Machine-learning estimates, not calculations

| formula | functional | remark | result |
|---|---|---|---|
| Fm-3m GeTe(100)/F-43m TiPtSn(110) | ML-predicted r²SCAN+rVV10 | - | work of separation (WoS) 1.77 J/m2 |
| Ga(010) on Al-ended LiAlO2(101) | ML-predicted r²SCAN+rVV10 | this method failed a lab check: a work of adhesion's change between two substrates | interfacial cleavage energy 1.15 J/m2 |
| Pnma IrGe(001) on C2/c SrAl4O7(100) | ML-predicted r²SCAN+rVV10 | this method failed a lab check: work of separation | work of separation (WoS) 0.85 J/m2 |
| TiN(001) on B-ended ScB2(0001) | ML-predicted r²SCAN+rVV10 | this method has passed no lab check, and failed one on pairs that react | interfacial cleavage energy 2.64 J/m2 |
| P63/mmc Ru(10-11)/I4/mmm In(001) | ML-predicted r²SCAN+rVV10 | - | work of separation (WoS) 2.95 J/m2 |
| Pnma TiB(210)/Fm-3m TaC(100) | ML-predicted r²SCAN+rVV10 | - | work of separation (WoS) 3.79 J/m2 |
| R-3m PtCoO2(01-12)/Fm-3m Co2MnSi(110) | ML-predicted r²SCAN+rVV10 | - | work of separation (WoS) 2.67 J/m2 |
| P-3m1 Ag2F(01-11)/P-6m2 ZrTe(10-11) | ML-predicted r²SCAN+rVV10 | - | work of separation (WoS) 2.51 J/m2 |